Source of all values: a machine-learned model estimating the named method's output, not calculations or measurements. Some random noise has been added.

Note that the ML-HSE06 defect-pair binding energy for the Si-on-Se substitution and Fe occupying one Zn site side by side in zinc-blende ZnSe (remark: all defects neutral) is 2.83 eV.
With ML-r2SCAN+rVV10, the relaxed separation work for an interface holding an amount of Mg equivalent to 0.56 ML between Nb(110) and Ta-ended Ta2B(001) (CuAl2 structure) (remark: this method has passed no lab check, and failed one on pairs that react) is 2.35 J/m².
The film-substrate work of separation (including relaxation, with the impurity remaining on the surface where it is more stable) obtained with ML-r2SCAN+rVV10 for TiAl(101) deposited over a sheet density of 3.3e14 Cl atoms per cm² on HfO2(101) (tetragonal zirconia structure) (remark: this method failed a lab check: a work of adhesion's change between two substrates) is 0.77 J/m2.
For reference, the ML-r2SCAN+rVV10 relaxed separation energy per unit area for Ag(111) on YF3(001) (β-YF3 structure) with 2.3e14 atoms/cm² of Cr where the two meet (remark: this method failed a lab check: a work of adhesion's change between two substrates) is 0.67 J/m2.
ML-r2SCAN | Bi occupying one Si site located at the Si(001)/YH2 boundary (remark: an idealized interface) | interfacial segregation energy (energy at the preferred interface site, taking the semiconductor interior as zero) | -1.05 eV
The ML-HSE06 pair stabilization energy (energy saved by combining two neutral defects into a neutral complex) for the Mn_i defect with interstitial C as its nearest neighbour in silicon is 1.77 eV.
For the Ga(010)/SiC(11-20) (4H structure) stack with F at 7.5 atoms per nm² between the layers (remark: not checked against measurements), the work of separation after relaxation at the ML-r2SCAN level of theory is 1.77 J/m².
Using ML-r2SCAN, we find that the segregation energy for a single B interstitial sitting between the TaSn2 film and the Si(001) surface (remark: an idealized interface) is about -3.28 eV.
For reference, the ML-HSE06 binding energy (neutral pair relative to its separate neutral parts, positive if bound) for one Mo atom in an interstitial position next to a single F interstitial in Ge (Fd-3m) is 0.9 eV.
Note on the P-on-Si substitution at the interface of Si(111) with an overlayer of Ni3Ge (Cu3Au type) (remark: an idealized interface): dopant segregation energy (positive if the dopant prefers the semiconductor interior to every interface site) with ML-r2SCAN is -0.68 eV.
